1. Nb<sub>7</sub>AlMo<sub>4</sub>Ir<sub>2</sub>Ru<sub>2</sub> in Pm: ML-r2SCAN meta-GGA resistivity ρ at 300 K 36 μΩ·cm
2. Zr<sub>4</sub>TaN<sub>5</sub> in I4/m: ML-DFT (PBEsol) resistivity ρ at 300 K 17 μΩ·cm
3. Zn<sub>10</sub>Ta<sub>10</sub>Se in Immm: ML-r2SCAN meta-GGA resistivity ρ at 300 K 57 μΩ·cm
4. Sr3In15GaPd11 in P-62m: ML-DFT (PBEsol) resistivity ρ at 300 K 22 μΩ·cm
5. Ca<sub>8</sub>GaSiSn in R3: ML-r2SCAN meta-GGA resistivity ρ at 300 K 87 μΩ·cm
6. La<sub>3</sub>AsNS in P2<sub>1</sub>/m: ML-r2SCAN meta-GGA resistivity ρ at 300 K 85 μΩ·cm
7. Zr<sub>4</sub>CN in C2/m: ML-r2SCAN meta-GGA resistivity ρ at 300 K 39 μΩ·cm
8. YPd<sub>2</sub>Al in Fm-3m: ML-r2SCAN meta-GGA resistivity ρ at 300 K 32 μΩ·cm